# Properties predicted by machine learning for possibly hypothetical materials

With ML-r2SCAN+U, we obtain for CoCaTeO6 (Pna21) (remark: without LO-TO splitting) a highest Γ-point phonon frequency of 756 1/cm. Calculations on FeYbO3 (P63/mmc) with ML-r2SCAN+U (remark: without LO-TO splitting) yield a highest Γ-point phonon frequency of 685 1/cm. With ML-r2SCANh, we obtain for NaAs4Se6O3 (Pna21) (remark: without LO-TO splitting) a highest Γ-point phonon frequency of 741 1/cm. Calculations on Mg3Co3PH11O13 (P-3m1) with ML-r2SCAN+U (remark: without LO-TO splitting) yield a highest Γ-point phonon frequency of 3775 1/cm. Calculations on SbP5O14 (Pnma) with ML-HSE06 (remark: without LO-TO splitting) yield a highest Γ-point phonon frequency of 1449 1/cm. Calculations on Ni2HfO4 (Pnma) with ML-r2SCAN+U+rVV10 (remark: without LO-TO splitting) yield a highest Γ-point phonon frequency of 713 1/cm. With ML-r2SCAN+rVV10, we obtain for PuSrF5 (C2/c) (remark: without LO-TO splitting) a highest Γ-point phonon frequency of 459 1/cm. Calculations on Li2BiWO8V (Ibca) with ML-r²SCAN (remark: without LO-TO splitting) yield a highest Γ-point phonon frequency of 997 1/cm. Calculations on CuLuB5O10 (P-1) with ML-PBEsol+U (remark: without LO-TO splitting) yield a highest Γ-point phonon frequency of 1469 1/cm. Calculations on CoMn3S6 (P4/nmm) with ML-r²SCAN (remark: without LO-TO splitting) yield a highest Γ-point phonon frequency of 357 1/cm. Calculations on Bi2S2Se (R-3m) with ML-r2SCAN+rVV10 (remark: without LO-TO splitting) yield a highest Γ-point phonon frequency of 255 1/cm. With ML-r²SCAN, we obtain for CuSc5Ca12Se3S17 (P21) (remark: without LO-TO splitting) a highest Γ-point phonon frequency of 350 1/cm. With ML-r2SCAN+U+rVV10, we obtain for PuRbF5 (P-1) (remark: without LO-TO splitting) a highest Γ-point phonon frequency of 545 1/cm. With ML-r²SCAN, we obtain for C20H15NO (P-1) (remark: without LO-TO splitting) a highest Γ-point phonon frequency of 3220 1/cm. With ML-r2SCAN+U, we obtain for Ir2ZnF9 (P321) (remark: without LO-TO splitting) a highest Γ-point phonon frequency of 628 1/cm. Calculations on Cr4FeCuSe4S4 (F-43m) with ML-r²SCAN (remark: without LO-TO splitting) yield a highest Γ-point phonon frequency of 351 1/cm. With ML-r²SCAN, we obtain for TaBa2N3 (C2/c) (remark: without LO-TO splitting) a highest Γ-point phonon frequency of 914 1/cm. With ML-r²SCAN, we obtain for CaAcPtO6 (I4/mmm) (remark: without LO-TO splitting) a highest Γ-point phonon frequency of 701 1/cm. Calculations on NbCu2Na4As (Amm2) with ML-r2SCAN+rVV10 (remark: without LO-TO splitting) yield a highest Γ-point phonon frequency of 316 1/cm. Calculations on NiZnF4 (Cmmm) with ML-r2SCAN+U (remark: without LO-TO splitting) yield a highest Γ-point phonon frequency of 521 1/cm. With ML-r²SCAN, we obtain for Fe4NbMn2Hf2Si3 (Cm) (remark: without LO-TO splitting) a highest Γ-point phonon frequency of 391 1/cm. With ML-r²SCAN, we obtain for Au2Ge2O7 (C2/c) (remark: without LO-TO splitting) a highest Γ-point phonon frequency of 877 1/cm. Calculations on PtCs2TeO6 (P-3m1) with ML-r²SCAN (remark: without LO-TO splitting) yield a highest Γ-point phonon frequency of 673 1/cm. Calculations on UBrClF (Cmcm) with ML-r2SCAN+rVV10 (remark: without LO-TO splitting) yield a highest Γ-point phonon frequency of 344 1/cm. With ML-r²SCAN, we obtain for PbAg2GeS4 (Ama2) (remark: without LO-TO splitting) a highest Γ-point phonon frequency of 388 1/cm. Calculations on Sn6NiCo6Th3Y (Fm-3m) with ML-r²SCAN (remark: without LO-TO splitting) yield a highest Γ-point phonon frequency of 215 1/cm. With ML-r2SCAN+U, we obtain for Mn13O24P2 (I-4c2) (remark: without LO-TO splitting) a highest Γ-point phonon frequency of 967 1/cm. With ML-r2SCAN+rVV10, we obtain for NaAl2(PO4)2F·4H2O (Pba2) (remark: without LO-TO splitting) a highest Γ-point phonon frequency of 3601 1/cm. With ML-r²SCAN, we obtain for RhFeCu2O4 (P2/m) (remark: without LO-TO splitting) a highest Γ-point phonon frequency of 684 1/cm. Calculations on Zr6Ag7F31 (R-3) with ML-r2SCAN0 (remark: without LO-TO splitting) yield a highest Γ-point phonon frequency of 606 1/cm. With ML-r2SCAN+rVV10, we obtain for MgCd4Te5 (I-4m2) (remark: without LO-TO splitting) a highest Γ-point phonon frequency of 265 1/cm. With ML-r²SCAN, we obtain for AlInMnS4 (Imma) (remark: without LO-TO splitting) a highest Γ-point phonon frequency of 400 1/cm.